Machine-learning estimates, not calculations

* monoclinic ZrO2 in P21/c, one Cl atom in place of a host O atom as a nearest neighbour of the K-on-Zr substitution: ML-predicted HSE06 binding energy for E_F pinned at the host's own trapped hole's level 1.03 eV
* HfSiO4 in I41/amd, Zn on Si's site next to Zr on Hf's site: ML-predicted HSE06 reaction energy gain for Zn_Si(+2) + Zr_Hf(0) → Zn_Si–Zr_Hf(+2) 0.07 eV
* wurtzite GaN, nearest-neighbor pair of a Zr_Ga substitution and Al on the Ga site: ML-estimated HSE06 complex binding energy, Al_Ga(0) + Zr_Ga(+1) → Al_Ga–Zr_Ga(+1) 0.01 eV
* monoclinic HfO2, In on Hf's site next to La on Hf's site: ML-estimated HSE06 binding energy, neutral complex from neutral partners 1.25 eV
* periclase (MgO), F_O substitution beside Ag replacing a Mg atom: estimated HSE06 stabilization energy of the pair in Ag_Mg(+1) + F_O(+1) → Ag_Mg–F_O(+2) -0.27 eV
* low quartz (SiO2), K at an interstitial site and an interstitial K atom side by side: ML-estimated HSE06 neutral binding energy 3.9 eV
* crystalline InGaZnO4, with Ga and Zn ordered in rows, nearest-neighbor pair of Sn at a Ga site and Si on the O site: ML-HSE06 equilibrium binding energy at the valence band's top -3.23 eV
* ZrSiO4 in I41/amd, lithium at a zirconium site next to substitutional strontium on the silicon sublattice: surrogate HSE06 fixed-charge binding energy for Li_Zr(-3) + Sr_Si(0) → Li_Zr–Sr_Si(-3) 1.67 eV
* α-Al2O3, Cl at a site normally held by O as a nearest neighbour of Fe on the Al sublattice: ML-predicted HSE06 E_B (neutral) 4.89 eV
* HfZrO4 in Pc, As at a site normally held by Hf immediately neighbouring K on the Zr sublattice, an ordered alloy: ML-predicted HSE06 defect-pair binding energy for As_Hf(+1) + K_Zr(0) → As_Hf–K_Zr(+1) 1.12 eV
* Si-I, interstitial C next to interstitial Na: ML-HSE06 defect-pair binding energy for C_i(0) + Na_i(+1) → C_i–Na_i(+1) 0.64 eV
* bixbyite Y2O3, Ga on Y's site next to I on O's site: ML-predicted HSE06 charge-conserving binding energy for Ga_Y(+1) + I_O(+2) → Ga_Y–I_O(+3) 1.44 eV